A fitted model's guesses for known or invented materials (not first-principles results):

ML-r2SCAN+rVV10 predicts that the NiAl (110)–Li2SiO3 (100) (lithium metasilicate structure) interface (remark: this method failed a lab check) has an ideal work of separation of 0.50 J/m². ML-r2SCAN+rVV10 predicts that Al(111) on SiO2(110) (rutile structure) (remark: this method failed a lab check) has an ideal work of separation of 0.88 J/m². ML-r2SCAN+rVV10 predicts that the Fe (110)–RhSi (110) (FeSi structure) interface (remark: this method failed a lab check) has an ideal work of separation of 3.85 J/m². ML-r2SCAN+rVV10 predicts that the Ag (001)–B-terminated YB2 (0001) (aluminium diboride structure) interface (remark: this method failed a lab check) has an ideal work of separation of 2.89 J/m². ML-r2SCAN+rVV10 gives the La (001)–Ru-terminated RuSi (111) (caesium chloride structure) interface (remark: this method failed a lab check) an ideal work of separation of 3.20 J/m². ML-r2SCAN+rVV10 predicts that the Pb (001)–NaF (001) (rock salt structure) interface (remark: this method failed a lab check) has an ideal work of separation of 0.22 J/m². ML-r2SCAN+rVV10 gives Ir(111) on Ca-ended CaSnO3(010) (orthorhombic perovskite structure) (remark: this method failed a lab check) an ideal work of separation of 1.13 J/m². ML-r2SCAN+rVV10 predicts that the Ir (111)–CoSi (001) (FeSi structure) interface (remark: this method failed a lab check) has an ideal work of separation of 4.32 J/m². ML-r2SCAN+rVV10 gives the Na (110)–SnO2 (100) (rutile structure) interface (remark: this method failed a lab check) an ideal work of separation of 1.69 J/m². ML-r2SCAN+rVV10 predicts that the RuAl (110)–Ta2O5 (111) (B-type pentoxide structure) interface (remark: this method failed a lab check) has an ideal work of separation of 1.34 J/m². ML-r2SCAN+rVV10 gives the CuAu (101)–TiO2-terminated SrTiO3 (001) (cubic perovskite structure) interface (remark: this method failed a lab check) an ideal work of separation of 1.01 J/m². ML-r2SCAN+rVV10 gives the K (110)–Nb-terminated NbB2 (0001) (aluminium diboride structure) interface (remark: this method failed a lab check) an ideal work of separation of 1.15 J/m². ML-r2SCAN+rVV10 predicts that the Ru (0001)–Si-terminated V3Si (111) (A15 structure) interface (remark: this method failed a lab check) has an ideal work of separation of 4.72 J/m². ML-r2SCAN+rVV10 predicts that the W (110)–LaOCl (001) (matlockite structure) interface (remark: this method failed a lab check) has an ideal work of separation of 0.62 J/m². ML-r2SCAN+rVV10 gives the TiAl (101)–BaO (001) (rock salt structure) interface (remark: this method failed a lab check) an ideal work of separation of 1.20 J/m². ML-r2SCAN+rVV10 gives the Pt (001)–C (111) (diamond structure) interface (remark: this method failed a lab check) an ideal work of separation of 2.31 J/m². ML-r2SCAN+rVV10 predicts that Cu(111) on SrHfO3(001) (orthorhombic perovskite structure) (remark: this method failed a lab check) has an ideal work of separation of 1.16 J/m². ML-r2SCAN+rVV10 predicts that the Mg (0001)–Al2SiO5 (101) (andalusite structure) interface (remark: this method failed a lab check) has an ideal work of separation of 0.71 J/m². ML-r2SCAN+rVV10 predicts that the Fe (110)–LaAlO3 (10−14) (rhombohedral perovskite structure) interface (remark: this method failed a lab check) has an ideal work of separation of 1.74 J/m². ML-r2SCAN+rVV10 predicts that the CuZn (110)–CaTiO3 (001) (orthorhombic perovskite structure) interface (remark: this method failed a lab check) has an ideal work of separation of 0.86 J/m². ML-r2SCAN+rVV10 gives Ir(111) on Mo-ended Mo3Si(110) (A15 structure) (remark: this method failed a lab check) an ideal work of separation of 5.31 J/m². ML-r2SCAN+rVV10 gives Co(0001) on ZrC(110) (rock salt structure) (remark: this method failed a lab check) an ideal work of separation of 4.13 J/m². ML-r2SCAN+rVV10 predicts that V(110) on B-ended TiB2(0001) (aluminium diboride structure) (remark: this method failed a lab check) has an ideal work of separation of 6.59 J/m². ML-r2SCAN+rVV10 predicts that the La (001)–BaWO4 (001) (scheelite structure) interface (remark: this method failed a lab check) has an ideal work of separation of 1.12 J/m². ML-r2SCAN+rVV10 gives the Pt3Sn (111)–W-terminated W2B (001) (CuAl2 structure) interface (remark: this method failed a lab check) an ideal work of separation of 4.80 J/m². ML-r2SCAN+rVV10 predicts that W(110) on Ta3N5(110) (pseudobrookite structure) (remark: this method failed a lab check) has an ideal work of separation of 2.68 J/m². ML-r2SCAN+rVV10 predicts that the Tl (0001)–BeO (11−20) (wurtzite structure) interface (remark: this method failed a lab check) has an ideal work of separation of 0.35 J/m². ML-r2SCAN+rVV10 gives Pd(111) on YVO4(110) (zircon structure) (remark: this method failed a lab check) an ideal work of separation of 0.89 J/m². ML-r2SCAN+rVV10 gives the Pb (001)–YAlO3 (010) (orthorhombic perovskite structure) interface (remark: this method failed a lab check) an ideal work of separation of 1.09 J/m². ML-r2SCAN+rVV10 gives the Ti (0001)–TiN (110) (rock salt structure) interface (remark: this method failed a lab check) an ideal work of separation of 4.57 J/m². ML-r2SCAN+rVV10 gives the NiAl (110)–Sc2Si2O7 (111) (thortveitite structure) interface (remark: this method failed a lab check) an ideal work of separation of 0.82 J/m². ML-r2SCAN+rVV10 predicts that the CoAl (110)–CdF2 (111) (fluorite structure) interface (remark: this method failed a lab check) has an ideal work of separation of 1.00 J/m².